# Neural-network predictions for real and hypothetical materials

* (001) monoclinic strontium magnesium gallium fluoride SrMgGaF7 surface [P2/c, no. 13], from the bulk band edges: ML-DFT-r2SCAN valence band maximum below the vacuum level 8.66 eV
* (011) monoclinic cesium iron oxide Cs4Fe2O5 surface [P2_1/c, no. 14], from the bulk band edges: ML-r2SCAN+U valence band maximum below the vacuum level 2.87 eV
* (120) tetragonal thallium gallium telluride Tl2Ga4Te9 surface [P4/m, no. 83], from the bulk band edges: ML-DFT-HSE06 valence band maximum below the vacuum level 5.30 eV
* (0001) trigonal nickel zirconium tin oxide NiZrSnO6 surface [P312, no. 149], from the bulk band edges: ML-DFT-HSE06 valence band maximum below the vacuum level 9.37 eV
* (013) orthorhombic DySBr surface [Pmmn, no. 59], from the bulk band edges: ML-DFT-HSE06 (remark: 4f levels left out) valence band maximum below the vacuum level 7.27 eV
* (110) tetragonal lithium plutonium oxide Li4PuO5 surface [I4/m, no. 87], from the bulk band edges: ML-r2SCAN+U valence band maximum below the vacuum level 5.31 eV
* (111) monoclinic F2AsSe2 surface [C2/m, no. 12], from the bulk band edges: ML-r2SCAN+rVV10 valence band maximum below the vacuum level 5.74 eV
* (120) tetragonal Si2BAsO8 surface [P-4, no. 81], from the bulk band edges: ML-DFT-r2SCAN valence band maximum below the vacuum level 9.13 eV
* (11-20) rhombohedral Mg3PN surface [R-3c, no. 167], from the bulk band edges: ML-DFT-HSE06 valence band maximum below the vacuum level 3.33 eV
* (010) monoclinic cesium silver telluride CsAg3Te2 surface [C2/m, no. 12], from the bulk band edges: ML-DFT-HSE06 valence band maximum below the vacuum level 4.52 eV
* (101) tetragonal lutetium vanadium oxide LuVO4 surface [I4_1/amd, no. 141], from the bulk band edges: ML-DFT-HSE06 valence band maximum below the vacuum level 7.00 eV
* (10-10) hexagonal BaGdZn3GaO7 surface [P6_3mc, no. 186], from the bulk band edges: ML-DFT-HSE06 valence band maximum below the vacuum level 6.25 eV
* (2-11) triclinic Sr3AlVCdAsO9 surface [P-1, no. 2], from the bulk band edges: ML-r2SCAN+U valence band maximum below the vacuum level 4.26 eV
* (010) monoclinic SrTiTeO5 surface [C2/c, no. 15], from the bulk band edges: ML-DFT-r2SCAN valence band maximum below the vacuum level 5.90 eV
* (102) tetragonal hafnium tin oxide Hf3SnO8 surface [I-42m, no. 121], from the bulk band edges: ML-DFT-r2SCAN valence band maximum below the vacuum level 7.33 eV
* (110) orthorhombic SiSF2 surface [Pnna, no. 52], from the bulk band edges: ML-DFT-HSE06 valence band maximum below the vacuum level 8.17 eV
* Mn(OH)F [Pnma], (100) surface, from the bulk band edges: ML-r2SCAN+U+rVV10 valence band maximum below the vacuum level 5.16 eV
* (331) cubic rubidium palladium fluoride Rb2PdF6 surface [Fm-3m, no. 225], from the bulk band edges: ML-DFT-HSE06 valence band maximum below the vacuum level 9.77 eV
* BiAsSe3 [P21/m], (10-1) surface, from the bulk band edges: ML-DFT-HSE06 valence band maximum below the vacuum level 5.51 eV
* (010) monoclinic yttrium zinc hafnium oxide Y2ZnHfO6 surface [P2_1/c, no. 14], from the bulk band edges: ML-DFT-r2SCAN valence band maximum below the vacuum level 6.56 eV
* AgZn2InSe4 [I-42m], (102) surface, from the bulk band edges: ML-DFT-HSE06 valence band maximum below the vacuum level 6.06 eV
* (110) orthorhombic calcium indium antimonide Ca5In2Sb6 surface [Pbam, no. 55], from the bulk band edges: ML-DFT-HSE06 valence band maximum below the vacuum level 3.98 eV
* (011) monoclinic strontium palladium oxide Sr15Pd5O24 surface [C2, no. 5], from the bulk band edges: ML-DFT-HSE06 valence band maximum below the vacuum level 4.55 eV
* (001) triclinic BaC2S2O6F6 surface [P-1, no. 2], from the bulk band edges: ML-r2SCAN+rVV10 valence band maximum below the vacuum level 8.24 eV